Compound; Space group; Functional; Effective mass of electrons [m_e]
Fr₂CdBr₂Cl₂; I4/mmm; ML-r2SCAN+rVV10; 0.4